ML-r²SCAN gives the calcium aluminum gallium silicide Ca<sub>2</sub>AlGa<sub>2</sub>Si (Fmmm) a resistivity times mean free path along best axis of 23.1 ×10⁻¹⁶ Ω m².
ML-r²SCAN gives Hf2Zr14Bi7AsS8 (R-3m) a resistivity times mean free path along best axis of 24.8 ×10⁻¹⁶ Ω m².
ML-r²SCAN predicts that BaCu2Ga (Pnma) has a resistivity times mean free path along best axis of 23.7 ×10⁻¹⁶ Ω m².
ML-r²SCAN gives the holmium gold germanide HoAuGe (P6<sub>3</sub>mc) a resistivity times mean free path along best axis of 116 ×10⁻¹⁶ Ω m².
ML-r²SCAN predicts that Sc<sub>2</sub>AgNi<sub>4</sub>Al intermetallic (P4/mmm) has a resistivity times mean free path along best axis of 9.2 ×10⁻¹⁶ Ω m².
ML-r²SCAN predicts that Ti<sub>5</sub>ZnGe<sub>5</sub>Ir<sub>4</sub> (C2/m) has a resistivity times mean free path along best axis of 22.4 ×10⁻¹⁶ Ω m².
ML-r2SCAN+rVV10 gives Sr2Sn2AsP (P4/nbm) a resistivity times mean free path along best axis of 20.6 ×10⁻¹⁶ Ω m².
ML-r²SCAN gives Sr<sub>3</sub>La<sub>2</sub>Sc<sub>3</sub>Ir<sub>3</sub> intermetallic (P6<sub>3</sub>/mcm) a resistivity times mean free path along best axis of 28.7 ×10⁻¹⁶ Ω m².
ML-r²SCAN gives La3Au2Ti9 (Immm) a resistivity times mean free path along best axis of 22.8 ×10⁻¹⁶ Ω m².
ML-r²SCAN gives Ta<sub>5</sub>IrGa<sub>2</sub> intermetallic (I4/mcm) a resistivity times mean free path along best axis of 15.7 ×10⁻¹⁶ Ω m².
ML-r²SCAN predicts that Hf<sub>4</sub>Zr<sub>15</sub>Ti<sub>5</sub>S<sub>4</sub>N<sub>12</sub> (P3m1) has a resistivity times mean free path along best axis of 21.9 ×10⁻¹⁶ Ω m².
ML-r²SCAN predicts that Th<sub>5</sub>SePt<sub>2</sub> (I4/mcm) has a resistivity times mean free path along best axis of 20.0 ×10⁻¹⁶ Ω m².
ML-r²SCAN gives Ca3Cu2Au7 (R-3m) a resistivity times mean free path along best axis of 14.1 ×10⁻¹⁶ Ω m².
ML-r²SCAN gives Ni4AuPd2Zn (Pm) a resistivity times mean free path along best axis of 9.0 ×10⁻¹⁶ Ω m².
ML-r²SCAN gives Zr<sub>3</sub>IrCr<sub>2</sub> intermetallic (Cmmm) a resistivity times mean free path along best axis of 13.6 ×10⁻¹⁶ Ω m².
ML-r²SCAN gives AcMgCu intermetallic (C2/m) a resistivity times mean free path along best axis of 14.0 ×10⁻¹⁶ Ω m².